Surrogate-model predictions

- bixbyite indium oxide (Ia-3), pair made of Lu at the In position and Ga at the In position (LuIn–GaIn): ML-estimated HSE complex binding energy (positive means attraction) for EF at midgap 0.02 eV